Machine-learning estimates, not calculations

Calculations on Pt2Si (100)/SiSe2 (110) with estimated r2SCAN+rVV10 (remark: this method failed a lab check: work of separation) yield a work per unit area to separate the interface into two free surfaces of 0.44 J m-2.